Surrogate-model predictions

Crystal  Functional  Remark  Result
InBi(001) deposited on YbIn(110)  surrogate r²SCAN+rVV10  -  work of interfacial separation 1.04 J/m^2
K(110) bonded to rock salt-structured VN(001)  surrogate r²SCAN+rVV10  this method has passed no lab check, and failed one on pairs that react  work of separation (WoS) 0.66 J/m^2
P21212 Pd7Se4(010) on P63/mmc Ti2GaN(0001)  surrogate r²SCAN+rVV10  -  work of interfacial separation 4.18 J/m^2
P-6m2 WC (10-10)/R-3m LiCoO2 (0001) stack  surrogate r²SCAN+rVV10  this method failed a lab check: work of separation  work of interfacial separation 1.05 J/m^2
As(0001) deposited on ThO<sub>2</sub>(111)  surrogate r²SCAN+rVV10  this method failed a lab check: work of separation  work of interfacial separation 0.72 J/m^2
Na(110) deposited on NbGa<sub>3</sub>(001)  surrogate r²SCAN+rVV10  -  work of interfacial separation 1.2 J/m^2
MgCu<sub>2</sub>(110) deposited on FeNi<sub>3</sub>(110)  surrogate r²SCAN+rVV10  -  work of interfacial separation 3.94 J/m^2
ThNi<sub>2</sub>(10-11) deposited on Li(100)  surrogate r²SCAN+rVV10  -  work of interfacial separation 1.48 J/m^2
tetragonal YSi<sub>2</sub>(101) deposited on La<sub>2</sub>BiO<sub>2</sub>(101)  surrogate r²SCAN+rVV10  -  work of interfacial separation 1.84 J/m^2
Mg<sub>3</sub>P<sub>2</sub>(110) deposited on LiAlGe(110)  surrogate r²SCAN+rVV10  -  work of interfacial separation 1.8 J/m^2
P63/mmc La(0001) on Pnma Ni3B(001)  surrogate r²SCAN+rVV10  -  work of interfacial separation 3.59 J/m^2
Ca(100) deposited on CsCl(110)  surrogate r²SCAN+rVV10  this method failed a lab check: work of separation  work of interfacial separation 0.35 J/m^2
Co(0001) bonded to M′-fergusonite-structured YTaO<sub>4</sub>(010)  surrogate r²SCAN+rVV10  this method failed a lab check: a work of adhesion's change between two substrates  work of separation (WoS) 0.95 J/m^2
Pm-3m HoRh(100) on F-43m ZnSe(110)  surrogate r²SCAN+rVV10  this method failed a lab check: work of separation  work of interfacial separation 2.08 J/m^2
4H SiC(0001)A deposited on ZnSiO<sub>3</sub>(100)  surrogate r²SCAN+rVV10  -  work of interfacial separation 4.22 J/m^2
BaZrO<sub>3</sub>(110) deposited on ZnRh<sub>2</sub>O<sub>4</sub>(110)  surrogate r²SCAN+rVV10  -  work of interfacial separation 2.99 J/m^2
Mo<sub>3</sub>Si(110) deposited on Hf<sub>5</sub>Al<sub>3</sub>N(10-10)  surrogate r²SCAN+rVV10  -  work of interfacial separation 4.24 J/m^2
CoAl(100) deposited on SiS<sub>2</sub>(010)  surrogate r²SCAN+rVV10  this method failed a lab check: work of separation  work of interfacial separation 3.07 J/m^2
Im-3m Mo(100) on P-3m1 PtS2(0001)  surrogate r²SCAN+rVV10  this method failed a lab check: work of separation  work of interfacial separation 2.96 J/m^2
AgMg(110) bonded to BN(110) (zinc blende type)  surrogate r²SCAN+rVV10  this method failed its lab check  work of separation (WoS) 0.99 J/m^2
NbIr<sub>3</sub>(110) deposited on ScPt(110)  surrogate r²SCAN+rVV10  -  work of interfacial separation 4.43 J/m^2
ErAs(100) deposited on TiGe<sub>2</sub>(111)  surrogate r²SCAN+rVV10  -  work of interfacial separation 1.06 J/m^2
Pd(111) deposited on TmIn<sub>3</sub>(100)  surrogate r²SCAN+rVV10  -  work of interfacial separation 3.6 J/m^2
In(101) deposited on GaPO<sub>4</sub>(0001)  surrogate r²SCAN+rVV10  this method failed a lab check: work of separation  work of interfacial separation 1.48 J/m^2